ML estimates for possibly hypothetical materials:

When Hf2Cr2Mo3W3C5 (R3m, No. 160) is calculated with ML-r²SCAN, quasi-harmonic to first order, the mean linear thermal expansion coefficient at 300 K from r2SCAN is 5 ×10⁻⁶ K⁻¹.
When ScAuGe (scandium gold germanide) (Cmcm, No. 63) is calculated with ML-r²SCAN, quasi-harmonic to first order, the mean linear thermal expansion coefficient at 300 K from r2SCAN is 14 ×10⁻⁶ K⁻¹.
We ran ML-r²SCAN, quasi-harmonic to first order on CdHgSi2As4 (I-4) and found that its mean linear thermal expansion coefficient at 300 K from r2SCAN is 6 ×10⁻⁶ K⁻¹.
When Ti9S2 (Pbam) is calculated with ML-r2SCAN meta-GGA, the orientation-averaged linear expansion coefficient α(300 K) is 9 ×10⁻⁶ K⁻¹.
We ran ML-r2SCAN meta-GGA on Y8Fe14CoSi7B11 (Pmmn, No. 59) and found that its orientation-averaged linear expansion coefficient α(300 K) is 8 ×10⁻⁶ K⁻¹.
We ran ML-r2SCAN meta-GGA on AlSi (aluminum silicide) (R-3, No. 148) and found that its orientation-averaged linear expansion coefficient α(300 K) is 9 ×10⁻⁶ K⁻¹.
When MgSe (P63mc) is calculated with ML-r²SCAN+rVV10, the orientation-averaged linear expansion coefficient α(300 K) is 5 ×10⁻⁶ K⁻¹.
When RbAlSiMoS5 (R-3) is calculated with ML-r²SCAN+rVV10, quasi-harmonic to first order, the mean linear thermal expansion coefficient at 300 K from r2SCAN is 14 ×10⁻⁶ K⁻¹.
We ran ML-r²SCAN, quasi-harmonic to first order on LaNi3Se4 (lanthanum nickel selenide) (Pm-3n, No. 223) and found that its mean linear thermal expansion coefficient at 300 K from r2SCAN is 10 ×10⁻⁶ K⁻¹.
We ran ML-r²SCAN, quasi-harmonic to first order on GaTiAsO6 (Pc) and found that its mean linear thermal expansion coefficient at 300 K from r2SCAN is 6 ×10⁻⁶ K⁻¹.
When Ho2OS2 (P4/nmm, No. 129) is calculated with ML-r²SCAN+rVV10, the orientation-averaged linear expansion coefficient α(300 K) is 10 ×10⁻⁶ K⁻¹.
We ran ML-r²SCAN+U on johannsenite (CaMnSi2O6) and found that its orientation-averaged linear expansion coefficient α(300 K) is 10 ×10⁻⁶ K⁻¹.
When Li2CdGeS4 (I-42m) is calculated with ML-r2SCAN meta-GGA, the orientation-averaged linear expansion coefficient α(300 K) is 11 ×10⁻⁶ K⁻¹.
When RbPbAt3 (R3c) is calculated with ML-r2SCAN meta-GGA, the orientation-averaged linear expansion coefficient α(300 K) is 25 ×10⁻⁶ K⁻¹.
We ran ML-r²SCAN+rVV10, quasi-harmonic to first order on La4GaAg2Ge2Sb9 (P2_1/c, No. 14) and found that its mean linear thermal expansion coefficient at 300 K from r2SCAN is 13 ×10⁻⁶ K⁻¹.
When K3La2V3O12 (P321) is calculated with ML-r²SCAN, quasi-harmonic to first order, the mean linear thermal expansion coefficient at 300 K from r2SCAN is 12 ×10⁻⁶ K⁻¹.
We ran ML-r²SCAN, quasi-harmonic to first order on TaNbIr6 (Pmn21) and found that its mean linear thermal expansion coefficient at 300 K from r2SCAN is 6 ×10⁻⁶ K⁻¹.
When KHg (P-1) is calculated with ML-r2SCAN meta-GGA, the orientation-averaged linear expansion coefficient α(300 K) is 33 ×10⁻⁶ K⁻¹.
We ran ML-r²SCAN, quasi-harmonic to first order on Ga4AsAuO10 (C2/m) and found that its mean linear thermal expansion coefficient at 300 K from r2SCAN is 6 ×10⁻⁶ K⁻¹.
When Ga8SbAs7 (F-43m, No. 216) is calculated with ML-r2SCAN meta-GGA, the orientation-averaged linear expansion coefficient α(300 K) is 7 ×10⁻⁶ K⁻¹.
We ran ML-r2SCAN meta-GGA on Y5W2O12 (yttrium tungsten oxide) (C2/m, No. 12) and found that its orientation-averaged linear expansion coefficient α(300 K) is 7 ×10⁻⁶ K⁻¹.
We ran ML-r²SCAN, quasi-harmonic to first order on Ta5Ti9Pd14Se7 (tantalum titanium palladium selenide) (Im-3m, No. 229) and found that its mean linear thermal expansion coefficient at 300 K from r2SCAN is 11 ×10⁻⁶ K⁻¹.
When Mn2V5AgAu6 (P4mm) is calculated with ML-r²SCAN, quasi-harmonic to first order, the mean linear thermal expansion coefficient at 300 K from r2SCAN is 14 ×10⁻⁶ K⁻¹.
We ran ML-r²SCAN, quasi-harmonic to first order on Mo4PbFC2 (P-6m2) and found that its mean linear thermal expansion coefficient at 300 K from r2SCAN is 9 ×10⁻⁶ K⁻¹.